# Machine-learning estimates for possibly hypothetical materials

Compound, Space group, Functional, Remark, top zone-centre optical mode [cm⁻¹]
KRbHf₄Si₃Te₃O₂₄, "Pm, no. 6", ML-r2SCAN, without LO-TO splitting, 1049
Mg₃HfTeO₆, "C2/c, no. 15", ML-r2SCAN+U, without LO-TO splitting, 691
Rb₂UWSb₂O₁₂, "C2, no. 5", ML-r2SCAN, without LO-TO splitting, 883
NbSiSb, P4/nmm, ML-r2SCAN, without LO-TO splitting, 359
YbMoO₄F, "Pm3̄m, no. 221", ML-r2SCAN, without LO-TO splitting, 958
Dy₂Ni(SO₄)₂(TeO₃)₂, "P1̄, no. 2", ML-r2SCAN+U, without LO-TO splitting, 1182
Cr₂Mo₃O₁₂, "P6₃/mmc, no. 194", ML-r2SCAN+U, without LO-TO splitting, 1029
PdPt₂S₃, "Pmmm, no. 47", ML-r2SCAN, without LO-TO splitting, 450